Surrogate-model predictions

- F-43m BeS(110) on Pn-3m SiC2N4(110): ML-r2SCAN+rVV10 work of separation 0.38 J/m²